YNi₄Si(001) surface in I4/mmm, tetragonal by ML-DFT (r2SCAN) → ΔE_H* (r2SCAN) -0.83 eV
U3Ni13B2 in P6/mmm, (10-11) surface by ML-DFT (r2SCAN) → OH adsorption energy (r2SCAN) -1.70 eV
Ag₃BiO₄(010) surface in C2, monoclinic by an ML model of the study of adsorption in HSE06+D4 (starting from r2SCAN's structures) → E_ads(S) from HSE06+D4 -0.09 eV
Pr₄SeTe₃(100) surface in I4/mmm, tetragonal by ML-RPBE → DFT-RPBE CO adsorption energy -0.51 eV